Surrogate-model predictions

Q: What does ML-HSE06 give for the Fe_Al-Y_Al complex in wurtzite AlN [P63mc]?
A: The charge-conserving binding energy for Fe_Al(+1) + Y_Al(0) → Fe_Al–Y_Al(+1) is 0.23 eV.

Task: estimate the surrogate HSE06 result for a nearest-neighbor pair of the Hf vacancy and Na at a Hf site in hafnon, HfSiO4.
Answer: binding energy of the complex formed via Na_Hf(-3) + v_Hf(0) → Na_Hf–v_Hf(-3) 0.77 eV

Task: estimate the surrogate HSE06 result for a Cr_i interstitial beside a Pd_Si substitution in silicon.
Answer: energy gain upon Pd_Si(0) + Cr_i(+1) → Pd_Si–Cr_i(+1) 0.86 eV

Q: What does estimated HSE06 give for the Fe_Hf-V_Hf complex in monoclinic HfO2 [P21/c]?
A: The stabilization energy of the pair in Fe_Hf(-1) + v_Hf(-4) → Fe_Hf–v_Hf(-5) is -0.57 eV.

Task: estimate the surrogate HSE06 result for the 1NN complex of B at a site normally held by Ge with a single Be atom replacing Ge in germanium.
Answer: binding energy of the pair in charge state -3 -0.87 eV

Task: estimate the ML-predicted HSE06 result for Li on Si's site next to interstitial K in alpha-quartz SiO2 [P3221].
Answer: reaction energy gain for Li_Si(-2) + K_i(+1) → Li_Si–K_i(-1) 3.29 eV

Q: What does surrogate HSE06 give for the first-neighbour pair formed by Cl on the O sublattice and a single In atom replacing Zn in wurtzite ZnO [P63mc]?
A: The binding energy for E_F pinned at mid-gap is -0.79 eV.

Task: estimate the estimated HSE06 result for the nearest-neighbour configuration of a single Mg atom replacing Ti and the F_i defect in rutile TiO2.
Answer: stabilization energy of the pair in Mg_Ti(-2) + F_i(0) → Mg_Ti–F_i(-2) 0.27 eV

Q: What does estimated HSE06 give for a single Ge atom replacing Ga adjacent to the Zn_Ga substitutional defect in beta-Ga2O3 [C2/m]?
A: The binding energy (attraction positive) for Ge_Ga(+1) + Zn_Ga(-1) → Ge_Ga–Zn_Ga(0) is 0.52 eV.

Task: estimate the surrogate HSE06 result for Bi on Si's site next to interstitial Mn in 4H-SiC.
Answer: binding energy (positive if they attract) (Bi_Si(+1) + Mn_i(0) → Bi_Si–Mn_i(+1)) 0.34 eV

Q: What does ML-HSE06 give for the nearest-neighbour pair of an interstitial F atom and a single O atom replacing C in cubic diamond (C)?
A: The binding energy for all-neutral constituents is 5.83 eV.

Q: What does ML-predicted HSE06 give for a complex of a sulfur atom occupying an oxygen site and a hydrogen atom at an interstitial site in tetragonal rutile SnO2?
A: The fixed-charge binding energy for S_O(+4) + H_i(+1) → S_O–H_i(+5) is -0.9 eV.